"CeSb$_{12}$Rh$_4$","ML-estimated thermal conductivity κ","2.81 W/m·K"

"Ho$_3$Al$_5$O$_{12}$ garnet","ML-estimated thermal conductivity κ","9.1 W/m·K"

"LaPSe$_2$O","ML-estimated thermal conductivity κ","0.88 W/m·K"

"monoclinic Ag$_3$FeP$_2$O$_8$ (P2$_1$, no. 4)","ML-estimated thermal conductivity κ","0.72 W/m·K"